These calculated values have been blurred a little, so none is exact

Compound; Space group; Case; Functional; Remark; Result
h-BN; -; pair made of an interstitial H atom and the B vacancy; approximate HSE06 hybrid DFT; -; (0/-) defect level above the top of the valence band 1.04 eV
ordered Hf0.5Zr0.5O2; Pc; pair made of substitutional Y on the Zr site and substitutional C on the O site, long-range-ordered alloy; approximate HSE06 hybrid DFT; "C_O–Y_Zr(+5) has rearranged away from the named sites; C_O–Y_Zr(+5) may not be converged; the host may rearrange around C_O–Y_Zr(+3)"; (5+/3+) defect level above the top of the valence band 2.63 eV
monoclinic ZrO2; -; pair made of a native O interstitial and substitutional Si on the Zr site; approximate HSE06 hybrid DFT; the host may rearrange around Si_Zr–O_i(+2); complex binding energy for (Si_Zr–O_i)^{••} formed from Si_Zr^{×} + O_i^{••} (positive if bound) 1.33 eV
GaP; F-43m; K migration by the interstitial mechanism, zinc-blende, charge +1; approximate r2SCAN meta-GGA; -; migration barrier in all three dimensions 1.31 eV
GaAs; F-43m; N migration by the interstitial mechanism, zinc-blende, charge 0, unpaired electrons: 1; approximate r2SCAN meta-GGA; -; migration barrier in all three dimensions 0.77 eV
m-HfO2; -; pair made of a native O interstitial and a native O interstitial; approximate HSE06 hybrid DFT; -; (2+/+) defect level below the bottom of the conduction band 4.73 eV
wurtzite GaN; P63mc; Al on Ga's site next to B on Ga's site; approximate HSE06 hybrid DFT; -; (+/0) defect level above the top of the valence band 0.06 eV
monoclinic Ga2O3; -; pair made of the O vacancy and substitutional Hf on the Ga site; approximate HSE06 hybrid DFT; Hf_Ga–v_O(+3) has rearranged away from the named sites; complex binding energy for Fermi energy at mid-gap (positive if bound) -0.57 eV
α-quartz GeO2; P3121; Al on Ge's site next to P on Ge's site; approximate HSE06 hybrid DFT; -; complex binding energy for (Al_Ge–P_Ge)^{×} formed from Al_Ge′ + P_Ge^{•} (positive if bound) 1.04 eV
3C-SiC; F-43m; B on Si's site next to P on Si's site; approximate HSE06 hybrid DFT; at or just beyond a band edge in HSE06; (+/0) defect level above the top of the valence band -0.41 eV
diamond cubic Si; -; pair made of a substitutional B impurity and a substitutional Au impurity; approximate HSE06 hybrid DFT; -; (-/2-) defect level above the top of the valence band 1.4 eV
orthorhombic Si2N2O; -; migration of the C interstitial, 2- charge state; approximate r2SCAN meta-GGA; -; migration barrier Em in the [0 0 1] direction 2.43 eV
alpha-Al2O3; R-3c; C on O's site next to Ti on Al's site; approximate HSE06 hybrid DFT; -; complex binding energy for (C_O–Ti_Al)^{•••} formed from C_O^{••} + Ti_Al^{•} (positive if bound) -0.23 eV
rhombohedral LaAlO3; -; migration of the In interstitial, 3+ charge state; approximate r2SCAN meta-GGA; The lowest form distorts the whole of the smaller supercell, so paths through it had only the larger one's lighter search; migration barrier in all three dimensions 1.02 eV
CaF2; Fm-3m; pair made of substitutional Na on the Ca site and substitutional Na on the Ca site; approximate HSE06 hybrid DFT; -; complex binding energy for (Na_Ca–Na_Ca)′′ formed from Na_Ca′ + Na_Ca′ (positive if bound) -0.07 eV
zinc-blende GaSb; -; migration of the Na interstitial, 1+ charge state; approximate r2SCAN meta-GGA; -; migration barrier in all three dimensions 0.96 eV
rutile SnO2; P42/mnm; F on O's site next to N on O's site; approximate HSE06 hybrid DFT; -; (+/0) defect level above the top of the valence band 1.77 eV
zinc-blende Si0.5Ge0.5; F-43m; pair made of the Si vacancy and substitutional As on the Si site, long-range-ordered alloy; approximate HSE06 hybrid DFT; "As_Si–v_Si(-1) can rearrange into a lower defect; As_Si–v_Si(-2) can rearrange into a lower defect"; (-/2-) defect level above the top of the valence band 1.06 eV
2H-WSe2; -; pair made of the W vacancy and substitutional Cl on the Se site; approximate HSE06 hybrid DFT; -; (0/-) defect level above the top of the valence band 0.46 eV
zinc-blende InP; -; migration of the Cr interstitial, 1+ charge state, unpaired electrons: 5; approximate HSE06 hybrid DFT; -; migration barrier in all three dimensions 1.11 eV
zircon-type HfSiO4; -; pair made of substitutional Ti on the Hf site and substitutional B on the Si site; approximate HSE06 hybrid DFT; the host may rearrange around B_Si–Ti_Hf(+1); (+/0) defect level above the top of the valence band 1.03 eV
α-quartz SiO2; -; migration of the F interstitial, 1- charge state; approximate r2SCAN meta-GGA; -; migration barrier Em in the [0 0 1] direction 0.3 eV
B3 AlAs; -; pair made of the As vacancy and substitutional Te on the As site; approximate HSE06 hybrid DFT; Te_As–v_As can rearrange into a lower defect; (2+/0) defect level above the top of the valence band 0.89 eV
ZrSiO4; I41/amd; Al on Si's site next to Y on Zr's site; approximate HSE06 hybrid DFT; -; complex binding energy for (Al_Si–Y_Zr)^{×} formed from Al_Si^{×} + Y_Zr^{×} (positive if bound) 0.27 eV